melt-quenched amorphous B27Co13Ti60; ML-r2SCAN meta-GGA (remark: a learned potential made the glass); formation energy: -0.29 eV/atom
In2AlI5 in C2/m, Co on Al's site; an ML model of the study of a defect (r²SCAN+rVV10, against HSE06's band edges, with one trapped carrier's self-interaction removed) (remark: further charges may be stable); defect formation energy at mid-gap under the most favorable growth conditions: 0.46 eV
amorphous Si43N35Hf15Y7 oxynitride with 8% N; ML-r²SCAN with HSE06's shift (remark: a learned potential made the glass; this method failed a lab check); predicted Tauc bandgap Eg: 4.51 eV
amorphous Si72N25P3 oxide; ML-r²SCAN+rVV10 (remark: a learned potential made the glass); ρ: 2.52 g/cc
LaSc0.75In0.25O3/Ba0.5Ca0.5Sn0.75Ti0.25O3 interface, pseudomorphic on Ba0.5Sr0.5TiO3(001); an ML model of a dielectric-dependent hybrid + SOC (remark: this method failed a lab check); electron barrier from the first layer into the second layer: -1.93 eV
Er3NiSi3 in C2/m, (001) surface; ML-r2SCAN meta-GGA; surface energy: 1.30 J/m2
Ni4Ag4Pd11 intermetallic in Pmmm; ML-r2SCAN meta-GGA; shear modulus G: 53 GPa
Zr5AgIn4 in P4/mmm; ML-r2SCAN meta-GGA; plasma frequency: 4.12 eV
FrSr2Nb3O10 in P4/mbm; ML-r2SCAN meta-GGA; electronic part of the relative permittivity at the r²SCAN level: 4.49
Cd3GeCl8 in R-3m; ML-r²SCAN+rVV10; predicted band-gap energy: 3.17 eV
AuPa(VO4)2 in C2/m; ML-r2SCAN meta-GGA; valence-band hole effective mass: 5.6 m0
Ba2ZnGa6Bi6O21 in P1; ML-r2SCAN meta-GGA (remark: without LO-TO splitting); highest-frequency Γ mode without LO–TO splitting: 752 cm-1
zinc in silver at 400 K; ML-r2SCAN meta-GGA; grain boundary segregation free energy: -0.13 eV
rubidium tantalum selenide RbTa4Se8 in P63/mmc; ML-r²SCAN, quasi-harmonic to first order; direction-averaged linear expansion coefficient αL(300 K) computed with the r2SCAN functional: 15.3 ppm/K
titanium gold arsenide Ti2AuAs in P63/mmc; ML-r2SCAN meta-GGA; enthalpy of formation: -0.71 eV/atom
β-Al0.5In0.25Ga1.25O3/β-Al1.25In0.5Ga0.25O3 interface, pseudomorphic on β-Al1.5Ga0.5O3(−201); an ML model of a dielectric-dependent hybrid + SOC (remark: this method failed a lab check); electron barrier from the first layer into the second layer: 0.31 eV